Output of a DFT surrogate for real and hypothetical materials:

ML-r2SCAN+U run on monoclinic Fe2OF4 (space group C2/c), absolute temperature 300 K finished: median free path (heat carriers) = 22 nm